A fitted model's guesses for real and hypothetical materials (not first-principles results)

[ML-r2SCAN on a learned potential's paths] tetragonal MgGaAlS₄ (space group I4̄, #82), V_S migration, ion charge: -2, path: the easiest: migration barrier = 1.13 eV